Neural-network predictions (not calculations).

At the ML-r2SCAN+rVV10 shifted to the HSE06 gap level, Si2SnGeS6 [Fdd2, no. 43] shows an estimated energy difference ΔE (absorption onset minus band gap) of 0.13 eV.
At the ML-r2SCAN+rVV10 shifted to the HSE06 gap level, KLi2YBr6 [R3] shows an estimated energy difference ΔE (absorption onset minus band gap) of 0.06 eV.